Estimated by a model fitted to DFT

[ML-HSE06] ZrSiO4 (I41/amd), first-neighbour pair formed by F at an interstitial site and W occupying one Si site (remark: shallow levels aren't counted): E(-2/-3) − E_VBM = 6.36 eV
[ML-estimated HSE06] polar orthorhombic HfO2, nearest-neighbor pair of interstitial Ni and Cu replacing a Hf atom: fixed-charge binding energy for Cu_Hf(-1) + Ni_i(+3) → Cu_Hf–Ni_i(+2) = 2.35 eV